Estimates, from a fitted model

# ML-estimated band gap [eV]; ML-estimated bulk modulus [GPa]; ML-estimated thermal conductivity κ [W/(m K)]; ML-estimated energy of formation [eV/atom]
La3WCl2.76I0.24O6 3.73 93 1.5 -3.1
EuCu1.82Ag0.18SnSe4 1.54 45.1 1.0 -0.8
Cu0.5335Tl0.0165Ag0.4InTe2 0.91 38.8 1.5 -0.31
Ca0.9Eu0.001Mg1.099Si2O6 7.98 112 6.0 -3.3
ClNi0.9Cd0.1Ge 1.29 50 1.8 -0.65
Ir1 K2 S3 1.27 35.5 2.4 -0.9
F5 H8 Nb2 Ti1 2.75 43.9 2.7 -1.4
Pd1 Rb2 Se2 1.52 31.1 1.3 -1.0
cubic Pb0.9978Sr0.0022O (No. 225) 2.23 24.2 3.1 -1.1
Cu0.78In0.29Ga0.71Se2 1.42 55 2.6 -0.58
Ga1.84Fe0.16O3 3.92 197 7.2 -2.2
Na1 O1 Rb1 3.07 35.5 1.7 -1.3
TlAg1.75Sb5.75Se9.9S1.1 1.01 30.8 0.48 -0.24
GeLi2O5Sc (P4/nmm) 5.73 97 4.5 -2.7
tetragonal Cd1 Hf1 N2 (No. 122) 2.19 179 6.7 -1.0
Cd0.24Ge0.76Se 1.29 39.1 0.9 -0.34